A machine-learned model estimated all of the following values to approximate the stated functional; they are not calculations or measurements. Some random noise has been added.

The predicted defect binding energy (pair and separate parts all uncharged, positive means bound) for a pair of adjacent defects in SrTiO3 comprising C at an interstitial site and Mn at a site normally held by Ti, using ML-HSE06, is 2.4 eV.
This section concerns the Ir(111)/wurtzite-type GaN(10-10) junction incorporating Mn at 9.1 atoms per nm² (remark: this method failed its lab check), whose relaxed separation work (lower of the values for leaving the impurity on the film or on the substrate) in ML-r2SCAN+rVV10 is about 3.0 J/m².
The value we adopt for the ML-r2SCAN interfacial work of separation (both surfaces relaxed, impurity retained by the one that binds it more strongly) of the Nb(110)/Ti-ended Ti2AlN(0001) (211 MAX structure) junction incorporating Ti at a dose of 9.2e14 cm^-2 (remark: not checked against measurements) is 3.3 J/m2.
Within the ML-r2SCAN+rVV10 approximation, the separation energy per unit area (after relaxation, impurity kept on the side that minimizes the energy) for the Rh(111)/rutile-type OsO2(101) interface with 8.2 Mn atoms per square nanometre (remark: this method has passed no lab check, and failed one on pairs that react) takes the value 4.2 J/m².
Entry for the first-neighbour pair formed by an interstitial Mo atom and substitutional Pd on the N site in Si2N2O: ML-HSE06 pair stabilization energy (energy saved by combining two neutral defects into a neutral complex) = 4.3 eV.
The table lists the ML-HSE06 incremental binding energy (separate cluster and interstitial minus the combined complex, all neutral) for a vacancy with one B on neighbouring lattice sites in Si (Fd-3m) after capturing one Zr atom in an interstitial position as about 4.2 eV.
ML-r2SCAN+rVV10 work of separation for a film of Co(0001) on TiO2-ended cubic perovskite-type SrTiO3(001) with N impurities at 1.3e15 cm⁻² at the interface (remark: this method failed a lab check: a work of adhesion's change between two substrates): 0.3 J/m².
ML-r2SCAN predicts the interface segregation energy for C on the Si sublattice at the interface of TaNi2 (relaxed from COD 1522278) on Si(111) (remark: an idealized interface) to be -0.19 eV.
Our ML-r2SCAN estimate of the segregation energy (negative when the best interface site is more stable than a site inside the semiconductor) for one Ru atom in an interstitial position at the buried interface of Yb (fcc)-covered Si(001) (remark: an idealized interface) is about -2.0 eV.
